{"formula": "Mg2GeSiAs4", "sg": "I-4", "xc": "ML-DFT (r2SCAN)", "electronic contribution to the dielectric constant from r2SCAN": 9}
{"formula": "CoBi2SiO6", "sg": "P21/c", "xc": "ML-r2SCAN+U and HSE06", "high-frequency dielectric constant": 5.6}
{"formula": "Cs2Ba2EuBiO7", "sg": "P21", "xc": "ML-DFT (r2SCAN)", "high-frequency dielectric constant": 4.1}
{"formula": "Mg3CuSi8Ag2P2", "sg": "P21", "xc": "ML-DFT (r2SCAN)", "electronic contribution to the dielectric constant from r2SCAN": 14}
{"formula": "caesium cadmium triiodide (CsCdI3)", "sg": "Pnma", "xc": "ML-hybrid DFT (HSE06)", "high-frequency dielectric constant": 4.0}
{"formula": "GdLiOSe", "sg": "P4/nmm", "xc": "ML-hybrid DFT (HSE06)", "high-frequency dielectric constant": 5.1}
{"formula": "FrBF4", "sg": "Pnma", "xc": "ML-DFT (r2SCAN)", "electronic contribution to the dielectric constant from r2SCAN": 2.0}
{"formula": "Ti2ZnCaO6", "sg": "Aea2", "xc": "ML-hybrid DFT (HSE06)", "high-frequency dielectric constant": 4.5}
{"formula": "Ni4ZnO5", "sg": "Immm", "xc": "ML-hybrid DFT (HSE06)", "high-frequency dielectric constant": 4.8}
{"formula": "BeGd2EuO5", "sg": "Cm", "xc": "ML-r2SCANh", "high-frequency dielectric constant": 4.5}
{"formula": "Mn4K6SiS6O27", "sg": "Pca21", "xc": "ML-hybrid DFT (HSE06)", "high-frequency dielectric constant": 2.4}
{"formula": "PdCdSr3O6", "sg": "R-3c", "xc": "ML-DFT (r2SCAN)", "electronic contribution to the dielectric constant from r2SCAN": 4.8}